Compound & Method & Remark & Adhesion energy W_ad (capped at twice the metal's surface energy) [J m-2] \\
\hline
La(111) on Al-ended V2AlC(0001) (211 MAX structure) & ML-r2SCAN+rVV10 & this method failed a lab check & 1.73 \\
CaMoO4(001) (scheelite structure)–Au(001) interface & ML-r2SCAN+rVV10 & this method failed a lab check & 0.491 \\
Li2O(110) (antifluorite structure)–Ru(0001) interface & ML-r2SCAN+rVV10 & this method failed a lab check & 1.28 \\
KCl(001) (rock salt structure)–Li(110) interface & ML-r2SCAN+rVV10 & this method failed a lab check & 0.258 \\
InTaO4(−111) (wolframite structure)–Pb(001) interface & ML-r2SCAN+rVV10 & this method failed a lab check & 0.52 \\
PtCoO2(01−12) (delafossite structure)–Cr(110) interface & ML-r2SCAN+rVV10 & this method failed a lab check & 3.57 \\
Ta-terminated Ta2N(10−11) (ε-Fe2N structure)–Rh(111) interface & ML-r2SCAN+rVV10 & this method failed a lab check & 5.4 \\
MoN(0001) (δ-MoN structure)–Zn(0001) interface & ML-r2SCAN+rVV10 & this method failed a lab check & 1.16 \\